Output of a DFT surrogate for real and hypothetical materials.

Compound  Symmetry  System  Method  IP [eV]
AgInS2  I-42d  (110) surface, from the bulk band edges  ML-r2SCAN  5.92
CaYAgSe₃(3 1 1̄) slab  No. 11  from the bulk band edges  ML-HSE06  5.01
NaInS₂(011̄2) slab  No. 166  from the bulk band edges  ML-HSE06  7.00
CaZnF4  Cmc21  (150) surface, from the bulk band edges  ML-HSE06  9.03